Approximate values from a learned model for possibly hypothetical materials (not first-principles results)

1. Na4NpSe4 (C2/m): ML-HSE06 hybrid DFT estimated Eg^dir 2.21 eV
2. CGe3I8Sc8 (P2_1): ML-r2SCAN+rVV10 estimated Eg^dir 0.28 eV
3. Br3MgRb (P2_1/c): ML-HSE06 hybrid DFT estimated Eg^dir 5.28 eV
4. O9P2Sb2Zn (P2_12_12_1): ML-r2SCAN meta-GGA estimated Eg^dir 4.32 eV
5. GeH3Nb2O12RbTe (C2/m): ML-r2SCAN meta-GGA estimated Eg^dir 3.49 eV
6. AgBaF12Ga2SrTl (Immm): ML-HSE06 hybrid DFT estimated Eg^dir 5.07 eV
7. LaMo16O48Y15 (Cm): ML-r2SCAN+U estimated Eg^dir 2.77 eV
8. Rb3SnS3 (C2/m): ML-HSE06 hybrid DFT estimated Eg^dir 2.98 eV
9. C9H10P2 (P2_1): ML-r2SCAN+rVV10 estimated Eg^dir 3.41 eV
10. AgLaCu2F8 (I422): ML-HSE06 hybrid DFT estimated Eg^dir 3.86 eV
11. MnPdIr2O6 (R3): ML-r2SCAN+U estimated Eg^dir 0.55 eV
12. GaH23N2Sn12 (Cmc2_1): ML-r2SCAN+rVV10 estimated Eg^dir 1.82 eV
13. Ba5GeN6Si (C2/c): ML-HSE06 hybrid DFT estimated Eg^dir 2.38 eV
14. HfTe2S6 (C2/m): ML-HSE06 hybrid DFT estimated Eg^dir 1.52 eV
15. Mg2O4Ru (Imma): ML-r2SCAN meta-GGA estimated Eg^dir 0.54 eV
16. CsF4Sc (P-62m): ML-HSE06 hybrid DFT estimated Eg^dir 8.72 eV